# Surrogate-model predictions for possibly hypothetical materials (not simulated directly)

When the (130) facet of KNa3Ge8N12 in No. 87 (from the bulk band edges) is calculated with ML-DFT-HSE06, the ionization energy is 5.53 eV.

We ran ML-DFT-HSE06 on the (21-1) facet of In7GaO12 in No. 15 (from the bulk band edges) and found that its ionization energy is 7.55 eV.

When the (101) facet of La2Be2GeO7 in No. 113 (from the bulk band edges) is calculated with ML-DFT-r2SCAN, the ionization energy is 6.32 eV.

We ran ML-DFT-r2SCAN on the (01-12) facet of GaAlO3 in No. 167 (from the bulk band edges) and found that its ionization energy is 7.37 eV.

When the (20-1) surface of SrTaO3 in C2/m (from the bulk band edges) is calculated with ML-DFT-HSE06, the ionization energy is 3.16 eV.

We ran ML-DFT-r2SCAN on the (010) facet of La2Ti2GeO9 in No. 12 (from the bulk band edges) and found that its ionization energy is 6.76 eV.

When the (110) surface of NiPr2O4 in P4122 (from the bulk band edges) is calculated with ML-r²SCAN+U (remark: 4f levels left out), the ionization energy is 4.09 eV.

We ran ML-DFT-HSE06 on the (12-1) surface of Ba2AlGeP in P21/m (from the bulk band edges) and found that its ionization energy is 3.05 eV.

We ran ML-DFT-HSE06 on the (110) facet of Ag2CuSnF8 in No. 2 (from the bulk band edges) and found that its ionization energy is 7.98 eV.

We ran ML-r²SCAN+rVV10 on the (010) surface of Cs3CaH5 in Immm (from the bulk band edges) and found that its ionization energy is 3.51 eV.

When the (10-14) facet of ScIn2CrO6 in No. 146 (from the bulk band edges) is calculated with ML-r²SCAN+U, the ionization energy is 6.41 eV.

When the (01-12) facet of Bi2O3 in No. 148 (from the bulk band edges) is calculated with ML-DFT-HSE06, the ionization energy is 5.44 eV.

When the (110) facet of SnCdO2 in No. 2 (from the bulk band edges) is calculated with ML-r²SCAN+U, the ionization energy is 4.76 eV.

When the (10-11) facet of Y3GaO6 in No. 148 (from the bulk band edges) is calculated with ML-DFT-HSE06, the ionization energy is 6.50 eV.

We ran ML-DFT-r2SCAN on the (11-2) facet of Mo7CS16 in No. 8 (from the bulk band edges) and found that its ionization energy is 5.48 eV.

When the (10-10) facet of Zn(SH)Cl in No. 186 (from the bulk band edges) is calculated with ML-r²SCAN+rVV10, the ionization energy is 6.86 eV.

We ran ML-r²SCAN+rVV10 on the (010) facet of Ge4H16I4Se2O2Pb in No. 14 (from the bulk band edges) and found that its ionization energy is 5.69 eV.

We ran ML-DFT-r2SCAN on the (10-10) surface of CdNH in P6/m (from the bulk band edges) and found that its ionization energy is 4.54 eV.

When the (100) facet of Li6Yb(BO3)3 in No. 14 (from the bulk band edges) is calculated with ML-DFT-r2SCAN, the ionization energy is 5.26 eV.

When the (010) facet of ZnMoO4 in No. 63 (from the bulk band edges) is calculated with ML-r²SCAN+U, the ionization energy is 8.97 eV.

When the (111) facet of FeAl2 in No. 70 (from the bulk band edges) is calculated with ML-DFT-HSE06, the ionization energy is 4.21 eV.

We ran ML-DFT-HSE06 on the (001) facet of Al4SiO8 in No. 115 (from the bulk band edges) and found that its ionization energy is 9.56 eV.

When the (100) facet of Hg3BeTe4 in No. 121 (from the bulk band edges) is calculated with ML-DFT-r2SCAN, the ionization energy is 5.04 eV.

We ran ML-r²SCAN+rVV10 on the (101) facet of MgCr4Cd5Se6S6 in No. 121 (from the bulk band edges) and found that its ionization energy is 5.56 eV.